Estimated by a model fitted to DFT

According to ML-HSE06, Be at the Ga position adjacent to Hf at the Ga position in alpha-gallium mononitride has a binding energy Eb for (Be(Ga)–Hf(Ga))⁰ formed from Be(Ga)⁻ + Hf(Ga)⁺ (isolated defects minus complex) of 0.59 eV. At the estimated HSE06 level, the N interstitial adjacent to the vanadium interstitial in diamond cubic elemental silicon (remark: shallow levels aren't counted) shows a (+/0) charge transition level above the VBM of 0.7 eV.